Estimates, from a fitted model

For each compound: ML-estimated bulk modulus [GPa]; ML-estimated Young's modulus E [gigapascals]; ML-estimated thermal conductivity [W/m·K]; ML-estimated average atomic volume [Å³]
CuCo (P2₁/c): 156 160 100 11.5
K₂Au₁₂Sb₇: 59 39 13 23
GdZnO3: 153 160 3.7 12.1
ZnGeO₃ (zinc metagermanate) (Pmma): 87 120 7.2 11.6
B₃Pd₄: 188 150 21 11.2
BiBaS₂F: 45.6 60 1.2 25
Ni₁₂Ce₂As₇: 143 160 2.9 14.1
NaAl2Ag4F11: 65 62 1.0 12.6
CoH₂ (cobalt dihydride): 145 170 25 5.8
TbBe20V2: 129 270 29 9.6
Ru₂Pb₃LaGdGe₂: 86 100 6.5 22
AsH₀.₉I₀.₁O₂: 23.0 32 1.9 13.5
SrSiF₆ (strontium hexafluorosilicate): 52 67 2.7 12.1
Cs₃O₄V (I4̄2m): 31.2 29 0.9 23
Ga₄SiC₄: 155 240 10 12.4
HgNi₃Re₆Al₂O₂₈: 60 75 2.1 14.5